These calculated values have been blurred a little, so none is exact

| Formula | Symmetry | System | Functional | Remark | Result |
|---|---|---|---|---|---|
| monoclinic ZrO2 | P21/c | vacancy of O next to a vacancy of Zr | approximate DFT-HSE06 | the host may rearrange around v_O–v_Zr(0); the host may rearrange around v_Zr(-2); v_Zr can rearrange into a lower defect | association energy (isolated defects minus complex) for (V(O)–V(Zr))[0] from V(O)[2+] + V(Zr)[2−] 2.1 eV |
| wurtzite GaN | P6_3mc | complex of Li at the Ga position and Mn at the Ga position | approximate DFT-HSE06 | - | association energy (isolated defects minus complex) for (Li(Ga)–Mn(Ga))[2−] from Li(Ga)[2−] + Mn(Ga)[0] 0.34 eV |
| monoclinic HfO2 | P21/c | Ti on Hf's site next to interstitial F | approximate DFT-HSE06 | Ti_Hf–F_i can rearrange into a lower defect; F_i can rearrange into a lower defect | association energy (isolated defects minus complex) for (Ti(Hf)–F(i))[3−] from Ti(Hf)[2−] + F(i)[−] -0.03 eV |
| 3C-SiC | - | complex of B at the Si position and N at the C position | approximate DFT-HSE06 | - | association energy (isolated defects minus complex) for (B(Si)–N(C))[0] from B(Si)[−] + N(C)[+] 1.01 eV |
| beta-Si3N4 | P63/m | C on Si's site next to C on Si's site | approximate DFT-HSE06 | - | association energy (isolated defects minus complex) for (C(Si)–C(Si))[0] from C(Si)[0] + C(Si)[0] -0.06 eV |
| alpha-Al2O3 | R-3c | Si on Al's site next to a vacancy of O | approximate DFT-HSE06 | Si_Al–v_O can rearrange into a lower defect | association energy (isolated defects minus complex) for (Si(Al)–V(O))[3+] from Si(Al)[+] + V(O)[2+] -0.93 eV |